Machine-learning estimates, not calculations

β-Ga2O3 in C2/m, Hf on Ga's site next to interstitial Be by ML-predicted HSE06 -> binding energy for Fermi level at the host's own trapped hole's level (isolated defects minus complex) -0.78 eV
wurtzite ZnO in P6$_3$mc, #186, hafnium substitutional on zinc paired with a gallium substitutional on zinc (Hf$_{Zn}$–Ga$_{Zn}$) by estimated HSE06 -> binding energy for neutral defects (isolated defects minus complex) -0.87 eV
sapphire (Al$_2$O$_3$), phosphorus substitutional on aluminum paired with a fluorine substitutional on oxygen (P$_{Al}$–F$_{O}$) by ML-estimated HSE06 (remark: shallow levels aren't counted) -> (−5/−3) defect level above the top of the valence band 7.52 eV
diamond cubic Si, substitutional gold impurity paired with a substitutional gold impurity (Au$_{Si}$–Au$_{Si}$) by ML-estimated HSE06 (remark: shallow levels aren't counted) -> (−1/0) defect level above the top of the valence band 0.67 eV
Sc2O3 in Ia-3, Pt migration by the interstitial mechanism, bixbyite, charge +1 by surrogate HSE06 -> migration barrier 1.49 eV
HfO2 in Pca21, Al on Hf's site next to interstitial Cr by ML-predicted HSE06 (remark: shallow levels aren't counted) -> (0/+1) defect level above the top of the valence band 3.35 eV
B1 MgO, interstitial cobalt atom paired with a manganese substitutional on magnesium (Co$_{i}$–Mn$_{Mg}$) by estimated HSE06 -> binding energy for Fermi level in the middle of the gap (isolated defects minus complex) 0.43 eV
antiferrodistortive SrTiO$_3$, iron substitutional on titanium paired with a chlorine substitutional on oxygen (Fe$_{Ti}$–Cl$_{O}$) by ML-predicted HSE06 -> binding energy for neutral defects (isolated defects minus complex) 2.73 eV
HfZrO4 in Pc, Y on Hf's site next to interstitial Cr, an ordered alloy by surrogate HSE06 -> binding energy for (Y$_{Hf}$-Cr$_{i}$)$^{0}$ formed from Y$_{Hf}^{-1}$ + Cr$_{i}^{+1}$ (isolated defects minus complex) 0.35 eV
hexagonal La$_2$O$_3$, interstitial lithium atom paired with a phosphorus substitutional on lanthanum (Li$_{i}$–P$_{La}$) by surrogate HSE06 -> binding energy for (P$_{La}$-Li$_{i}$)$^{+1}$ formed from P$_{La}^{0}$ + Li$_{i}^{+1}$ (isolated defects minus complex) 0.53 eV
4H-SiC, antimony substitutional on silicon paired with a chlorine substitutional on carbon (Sb$_{Si}$–Cl$_{C}$) by ML-HSE06 (remark: shallow levels aren't counted) -> (+1/+2) defect level above the top of the valence band 2.18 eV
InGaZnO$_4$ in P2/m, #10, yttrium substitutional on indium paired with a lanthanum substitutional on indium (Y$_{In}$–La$_{In}$), long-range-ordered alloy by ML-predicted HSE06 -> binding energy for Fermi level at the valence band maximum (isolated defects minus complex) 0.09 eV